Estimates, from a fitted model

ML-estimated band gap [eV]:
Zr₀.₀₉Sn₀.₉₁O₂ is 4.1
SrZnGe₂O₆ is 4.5
BaSi₂SnO₆ is 4.3
MnSb₁.₉₄Ta₀.₀₆O₆ is 1.9
Ga₀.₅₂In₀.₄₈AgTe₂ is 1.1
Sm₂SnS₅ is 1.5
K₀.₉₄Cs₀.₀₆Cl is 8.3
Ba2.8Sm4Mg1.2Co3PtO15 is 2.1
Sr8.007Ge2.043Bi7.909Sb0.04Se24 is 0.70
Cu₂BaMoO₆ is 2.2
FeNiO₂ is 2.5
Na3EuZn2As3 is 1.0
RuSi₀.₁₅Ge₀.₈₅ is 0.21
H₃N₀.₁B₀.₉O₃ [R32, no. 155] is 5.1
K₀.₀₈Rb₁.₉₂S is 2.7
BiOCl₀.₃₁Br₀.₆₉ is 2.8
CuIn₀.₂Al₀.₈S₂ is 2.8
YbSr2Bi2 is 0.46
Y₀.₃In₀.₇As is 0.67
Rb2Yb2Ag4SnSe8 is 1.2
Li₀.₅Zn₀.₄Ge₁.₅Ga₀.₆N₃ is 3.4
RbEuSiS₄ is 1.8
Y₄SiTe₄ is 0.46
La₀.₈₅Nd₀.₁₅NbO₄ is 4.4